According to ML-HSE06 hybrid DFT, Hg3Bi2SbTe6 (space group P-1) has a predicted energy band gap of 0.1 eV.
At the ML-HSE06 hybrid DFT level, KTi5O4 (space group P6_3mc) shows a predicted energy band gap of 0.0 eV.